Surrogate-model predictions

Compound & Space group & System & Method & Result \\
\hline
monoclinic HfO2 & - & vacant O site and substitutional N on the O site side by side & surrogate HSE06 & complex binding energy for total charge -2 -0.17 eV \\
cubic Sc2O3 & Ia-3 & single Fe interstitial immediately neighbouring a single P atom replacing Sc & ML-predicted HSE06 & binding energy (positive if they attract) (P_Sc(0) + Fe_i(0) → P_Sc–Fe_i(0)) 1.49 eV \\
β-Si3N4 & - & nearest-neighbor pair of a vacant N site and Lu on the Si site & ML-predicted HSE06 & E_B (neutral) 4.66 eV \\
germanium & - & Au_Ge-F_i complex & ML-predicted HSE06 & binding energy (positive if they attract) (Fermi level at mid-gap) 0.29 eV \\